Pm-3n V3Sb(100) on Pm-3m BaZrO3(100) | ML-r²SCAN+rVV10 with HSE06 band edges (remark: this method failed a lab check) | n-type Schottky barrier height: 1.07 eV
AuZnGe in F-43m | ML-DFT (r2SCAN) | bare plasma frequency ω_pl: 7.42 eV
RhY2Sb4 in P-4m2, #115 | ML-r²SCAN+rVV10 | incompressibility: 79 GPa
SnSc2Se5(-112) surface in P-1, #2, from the bulk band edges | ML-r²SCAN+rVV10 | ionization potential: 5.88 eV
CrSiNi18Ge4 in P63/m, #176, Si_Ni–Ni_Si double antisite, charge: 0 | ML-DFT (r2SCAN) | energy cost of swapping two nearby atoms: 0.88 eV
tetragonal Ca4As2O(101)/cubic BN(110) heterojunction | ML-r²SCAN+rVV10 with HSE06 band edges | valence band offset of Ca4As2O with respect to BN: 3.18 eV
P4/nmm BiOCl(001) on Pm-3m BaSnO3(110), fit 2 | ML-r²SCAN+rVV10 (remark: this method failed a lab check) | interfacial work of separation: 0.48 J m⁻²
Hf5Si3 deposited on Si(100) | ML-DFT (r2SCAN) | areal energy density of the interface: 1.03 J m⁻²
cubic Pt(111) deposited on tetragonal TiAl(101), coincidence cell 2 | ML-r²SCAN+rVV10 (remark: this method failed a lab check) | interfacial work of separation: 5.68 J m⁻²
TaMgLaSrO6 in Pc, #7, Pt_Mg center | ML-hybrid DFT (HSE06) (remark: further charges may be stable) | trap level E_t − E_v (+/0): 3.34 eV
Ca4Ag4As3P in Cmce | ML-GW (G0W0@r²SCAN) | estimated band-gap energy: 0.78 eV
S10Cl8F6Lu8O in Cc, #9 | ML-r²SCAN+rVV10 | heat of formation: -2.65 eV/atom
scandium (Sc) in P6/mmm, #191, dilute limit of Sn doping | ML-DFT (r2SCAN) | solution enthalpy referenced to the pure solute element: -1.77 eV
BaHf0.75Ti0.25O3/K0.5Na0.5NbO3 on BaSn0.75Ge0.25O3(001) | an ML model of a dielectric-dependent hybrid+SOC (remark: this method failed a lab check) | valence band offset of BaHf0.75Ti0.25O3 with respect to K0.5Na0.5NbO3: -0.40 eV
Cd0.3125Mg0.6875Se/Hg0.6875Zn0.3125S on InP(110) | ML-HSE06+SOC (remark: this method failed a lab check) | valence band offset of Cd0.3125Mg0.6875Se with respect to Hg0.6875Zn0.3125S: -0.44 eV
Ti2N on InP(110) | ML-DFT (r2SCAN) | areal energy density of the interface: 0.69 J m⁻²